Estimated by a model fitted to DFT

## 4H-SiC (space group P63mc), Re on C's site next to interstitial Mn
estimated HSE06 results
remark: shallow levels aren't counted
charge-state transition level (2+/3+) referenced to the VBM: 0.91 eV

## monoclinic zirconium(IV) oxide (space group P2_1/c, #14), complex of an interstitial beryllium atom and an interstitial vanadium atom
estimated HSE06 results
remark: shallow levels aren't counted
charge-state transition level (-/0) referenced to the VBM: 4.7 eV

## cubic diamond (carbon), beryllium–nickel defect pair (Be_C–Ni_i)
estimated HSE06 results
remark: shallow levels aren't counted
charge-state transition level (-/0) referenced to the VBM: 2.24 eV

## wurtzite gallium mononitride, phosphorus–tungsten defect pair (P_N–W_Ga)
estimated HSE06 results
remark: shallow levels aren't counted
charge-state transition level (0/+) referenced to the VBM: 2.81 eV

## alpha-aluminum(III) oxide, selenium–hydrogen defect pair (Se_O–H_i)
ML-HSE06 results
remark: shallow levels aren't counted
charge-state transition level (-/+) referenced to the VBM: 5.65 eV

## monoclinic hafnium(IV) oxide, indium–phosphorus defect pair (In_Hf–P_O)
ML-estimated HSE06 results
remark: shallow levels aren't counted
charge-state transition level (2-/2+) referenced to the VBM: 2.72 eV

## wurtzite AlN (space group P63mc), As on N's site next to interstitial Li
ML-HSE06 results
remark: shallow levels aren't counted
charge-state transition level (3+/4+) referenced to the VBM: 0.08 eV

## alpha-quartz silicon(IV) oxide (space group P3_221, #154), zinc–zirconium defect pair (Zn_Si–Zr_Si)
ML-predicted HSE06 results
remark: shallow levels aren't counted
charge-state transition level (-/0) referenced to the VBM: 2.35 eV